ML estimates (not first-principles results):

Compound; Symmetry; Case; Functional; Remark; Result
Fe2O12V5 (201); No. 12; -; ML-DFT (r2SCAN); -; surface energy σ 0.9 J m-2
InSe2Ta7; No. 119; -; ML-DFT (r2SCAN); -; predicted band-gap energy 0.0 eV
film of TiC on AlN(000-1); -; -; ML-r2SCAN with HSE06 band edges; this method failed a lab check; Φ_Bn 0.6 eV
1L-WSSe (Se side down) in contact with IrTe2; -; -; ML-r2SCAN+rVV10; -; unrelaxed work of adhesion 0.3 J m-2
AsO3Sc; No. 161; native As interstitial, defect formation energy minimized over growth conditions; ML-r2SCAN with HSE06 band edges; further charges may be stable; formation energy for E_F in the middle of the band gap 4.0 eV
C3Hf4PbTl; No. 164; -; ML-DFT (r2SCAN); -; formation enthalpy -0.8 eV/atom
Bi2LaNi2Sc (112); No. 115; from the bulk band edges; ML-DFT (r2SCAN); -; IP 3.6 eV
Bi7F9O6; No. 39; -; ML-hybrid DFT (HSE06); -; predicted band-gap energy 4.6 eV
B6O18Sr7Zr; No. 148; Al replacing Zr; ML-hybrid DFT (HSE06); further charges may be stable; acceptor ionization energy (0/-) 0.8 eV
glassy Te61Ge28Sn11; -; -; ML-r2SCAN+rVV10; a learned potential made the glass; Young's modulus E 25 GPa
junction between PbHfxSn1−xO3 (x = 0.5) and PbZrxTi1−xO3 (x = 0.5) grown on SrZrO3(001); -; -; an ML model of a dielectric-dependent hybrid + SOC; this method failed a lab check; valence band offset ΔE_v (positive if lower in PbZr0.5Ti0.5O3) -0.2 eV
ZnSe/In0.5Ga0.5P on In0.36Ga0.64As(001); -; -; ML-HSE06 + SOC; this method failed a lab check; conduction band offset ΔE_c (positive if lower in ZnSe) 0.0 eV
amorphous SiO2/HfO2 with an oxide layer of Cs, at 3.6×10¹⁴ cations/cm²; -; -; ML-DFT (r2SCAN); "a learned potential made the glass; this method failed a lab check; the HfO2 is largely crystalline"; shift in threshold voltage -2.19 V
InSiTe3(0001) (P-31m)/Y2SiO5(20-1) (C2/c) interface; -; -; ML-r2SCAN+rVV10; this method failed a lab check; work of interfacial separation 0.4 J m-2
Ge4Mg2Ni3Ru; No. 115; -; ML-DFT (r2SCAN); -; bulk modulus B_0 126 GPa
Li2S (131); No. 63; -; ML-DFT (r2SCAN); -; surface energy σ 0.5 J m-2